Within ML-DFT (r2SCAN), monoclinic Ta3InB4Rh4 (Cm, no. 8) is found to have a vm of 3.28 km s⁻¹.
Within ML-r²SCAN+rVV10, triclinic C28H24MnN18 (P-1, no. 2) is found to have a vm of 1.98 km s⁻¹.
tetragonal Cr5HgSe (chromium mercury selenide) (P4/mmm, no. 123) was studied in ML-DFT (r2SCAN), where its vm equals 2.70 km s⁻¹.
Within ML-DFT (r2SCAN), monoclinic Sr8Co3N8 (strontium cobalt nitride) (C2/m, no. 12) is found to have a vm of 3.05 km s⁻¹.
Within ML-DFT (r2SCAN), tetragonal Zr-In-Fe compound ZrIn2Fe (I4/mmm, no. 139) is found to have a vm of 2.63 km s⁻¹.
La14Sc15Te34 (P2/m) was studied in ML-r²SCAN+rVV10, where its vm equals 2.43 km s⁻¹.
Within ML-DFT (r2SCAN), tetragonal Ba-In-Zn compound Ba3In2Zn (P4/mmm, no. 123) is found to have a vm of 1.88 km s⁻¹.
Within ML-DFT (r2SCAN), rhombohedral Ba2Pd6SiAs (R-3m, no. 166) is found to have a vm of 1.99 km s⁻¹.